ML estimates for possibly hypothetical materials (not calculations).

compound & space group & case & functional & remark & result \\
\hline
La2Ir2Pt & C2/c & (11-1) surface & ML-r2SCAN & - & work function Φ 2.98 eV \\
melt-quenched amorphous 66.4Bi2O3·27.6SrO·6P2O5 & - & - & ML-r²SCAN+rVV10 & a learned potential made the glass & mass density 7.47 g/cm³ \\
Au12H36AgSbI12N4 & P-1, triclinic & - & ML-r²SCAN+rVV10 & - & CBM effective mass 0.54 m_e \\
Sr2NbO3(AsO4) & Cm, monoclinic & - & ML-r2SCAN & - & valence-band hole effective mass 4.8 m_e \\